Learned estimates of DFT results for known or invented materials.

[ML-DFT (r2SCAN)] Ca2ScInSe5 (P1): hole density of states mass = 1.21 m_e
[ML-r2SCAN+rVV10] PH25C28Cl4O10 (R3): hole density of states mass = 15.9 m_e